Predictions of a model fitted to DFT for materials that may not exist (not simulated directly)

Within ML-r2SCAN meta-GGA, the (100) In3Pd2Ca surface in Fd-3m is found to have an E_ads of CO (r2SCAN) of -0.92 eV.
the (10-12) Ho3Te2S surface in P-3m1 was studied in ML-RPBE, where its RPBE ΔE_ads(*H) equals -0.23 eV.
the (0001) ordered Sc0.8Al0.2N surface in P3m1 was studied in an ML model of the study of adsorption in HSE06+D4 (starting from r2SCAN's structures), where its E_ads of CO (HSE06+D4) equals -1.27 eV.
Within ML-r2SCAN meta-GGA, the (010) VMnBiCaO6 surface in Pc is found to have a r²SCAN ΔE_ads(F) of -0.74 eV.
the (001) RuZrCa2O6 surface in P2_1/c was studied in an ML model of the study of adsorption in HSE06+D4 (starting from r2SCAN's structures), where its HSE06-D4 E_ad of H equals -0.62 eV.
A (100) slab of ZnSnP2 (zinc tin diphosphide) in Pna2_1 was studied in an ML model of the study of adsorption in HSE06+D4 (starting from r2SCAN+rVV10's structures), where its HSE06-D4 E_ad of S equals -0.37 eV.
Within an ML model of the study of adsorption in HSE06+D4 (starting from r2SCAN's structures), the (010) surface of MgIn3Ga4 in C2/m is found to have an E_ads of COOH (HSE06+D4) of -0.73 eV.
Within ML-RPBE, the (101) surface of Sr2Pt4Ga2As in I-4m2 is found to have a CO adsorption energy using the revised PBE functional of Hammer, Hansen and Nørskov of -1.24 eV.
Within ML-r2SCAN meta-GGA, the (100) surface of Ca3Te2S7 in Cmc21 is found to have a r²SCAN ΔE_ads(H) of 0.37 eV.
The (010) surface of PtTe4 in Ccce was studied in ML-RPBE, where its RPBE ΔE_ads(*H) equals 0.62 eV.
Within ML-RPBE, the (10-11) In5Co2 surface in P6_3/mmc is found to have a RPBE ΔE_ads(*N) of 0.45 eV.
the (100) PaPtSe surface in P4/nmm was studied in ML-RPBE, where its RPBE ΔE_ads(*N) equals -1.21 eV.
the (010) TaTi5 surface in C2/m was studied in ML-BEEF-vdW, on RPBE's structures, where its BEEF-vdW adsorption energy of OH equals -2.35 eV.
Within ML-RPBE, the (0001) SrGe2C surface in R-3m is found to have a RPBE ΔE_ads(*N) of 0.52 eV.
Within ML-r2SCAN meta-GGA, the (010) surface of MgFGa2 in Cmcm is found to have a r²SCAN ΔE_ads(H) of 0.06 eV.
Within an ML model of the study of adsorption in HSE06 (starting from r2SCAN's structures), the (111) surface of Na2Pd3In in P4332 is found to have a ΔE_F* (HSE06) of -1.13 eV.
the (100) Ga9Co2Dy3 surface in Immm was studied in an ML model of the study of adsorption in HSE06 (starting from r2SCAN's structures), where its ΔE_H* (HSE06) equals -0.71 eV.
the (114) CrRa14As7SeI8 surface in P-1 was studied in an ML model of the study of adsorption in HSE06 (starting from r2SCAN+rVV10's structures), where its E_ads of CO (HSE06) equals -0.67 eV.
Within an ML model of the study of adsorption in HSE06 (starting from r2SCAN's structures), the (001) surface of VMoN in P4/nmm is found to have a ΔE_O* (HSE06) of 0.42 eV.
the (100) CoFeAs surface in Pnma was studied in ML-RPBE, where its RPBE ΔE_ads(*H) equals -0.11 eV.
Within an ML model of the study of adsorption in HSE06 (starting from r2SCAN's structures), the (001) surface of SnTa3S in P4/nmm is found to have an E_ads of COOH (HSE06) of 0.14 eV.
the (110) Ni60Y11C6 surface in Im-3m was studied in an ML model of the study of adsorption in HSE06+D4 (starting from r2SCAN's structures), where its HSE06-D4 E_ad of Cl equals -2.82 eV.
Within an ML model of the study of adsorption in HSE06 (starting from r2SCAN's structures), the (211) surface of Pt7ZnP2 in I4/mmm is found to have a ΔE_H* (HSE06) of -0.62 eV.
Within ML-RPBE, the (201) Ni5La2C3 surface in P4/mbm is found to have a RPBE ΔE_ads(*O) of -1.37 eV.
The (10-10) surface of Ba5Fe19P12 in P-62m was studied in an ML model of the study of adsorption in HSE06+D4 (starting from r2SCAN+rVV10's structures), where its E_ads of CO (HSE06+D4) equals -2.11 eV.
Within an ML model of the study of adsorption in HSE06+D4 (starting from r2SCAN's structures), the (001) Zn2Pd3 surface in P4/mmm is found to have a HSE06-D4 E_ad of O of 1.43 eV.
The (104) surface of Mg4IrPb3 in P4/mmm was studied in ML-RPBE, where its RPBE ΔE_ads(*Cl) equals -1.56 eV.
Within ML-RPBE, the (111) surface of TiZnAl2 in P4/mmm is found to have a RPBE ΔE_ads(*N) of -1.34 eV.
Within ML-r2SCAN meta-GGA, the (10-12) surface of InTeS2 in P-6m2 is found to have an E_ads of OOH (r2SCAN) of 3.72 eV.
Within ML-RPBE, the (311) Ga4IrMg surface in Pmma is found to have a RPBE ΔE_ads(*H) of -0.25 eV.
the (101) Nb3AsS surface in Pnma was studied in ML-RPBE, where its OH adsorption energy using the revised PBE functional of Hammer, Hansen and Nørskov equals -1.46 eV.
the (001) MgCo2Nd surface in Pmma was studied in ML-r2SCAN meta-GGA, where its r²SCAN ΔE_ads(O) equals -2.24 eV.